Estimates, from a fitted model

# ML-estimated Debye temperature [kelvins]; ML-estimated Young's modulus [GPa]; ML-estimated enthalpy of formation ΔH_f [eV/atom]; ML-estimated atomic volume [Å³/atom]; ML-estimated thermal conductivity [W/(m K)]
Fe₀.₉₅Co₀.₀₅S₀.₉₆₃ (iron cobalt sulfide): 319, 90, -0.53, 15.6, 4.04
BaSb2Si2: 250, 65, -0.44, 29, 3.06
In2SeCO4: 264, 62, -1.43, 15.3, 2.17
Al5MnCuNiPdPt: 357, 162, -0.63, 13.9, 16.3
Al0.934Fe0.156Ag0.0455Cu0.8645: 418, 163, -0.21, 13.6, 27.6
Sr₃Ta₂MgO₉ (strontium tantalum magnesium oxide): 453, 218, -3.34, 12.8, 2.98
intermetallic V₀.₆Nb₀.₄: 313, 104, -0.06, 15.6, 17.8
I4/mmm LaSr0.33Ba0.67NiO4: 366, 150, -2.69, 13.7, 3.23
TmSbAu: 216, 101, -0.84, 23, 2.00
Cs₂Mg₃Te₄ (cesium magnesium telluride) (Ibam, #72): 153, 24.9, -1.21, 37, 0.82
intermetallic Ca₂₁Pt₄Bi₁₈: 192, 61, -0.95, 30, 6.6
TaSe₁.₃₂Te₀.₆₈: 168, 62, -0.75, 23, 4.98
SrTiSi₂O₇: 547, 155, -3.26, 12.5, 2.50
Pd2Tl: 195, 93, -0.30, 16.8, 28.9
TaO₁.₇₆S₀.₂₄: 388, 219, -2.66, 12.4, 3.03
Nb₄Re₂Te₈ (niobium rhenium telluride): 173, 68, -0.46, 25, 2.03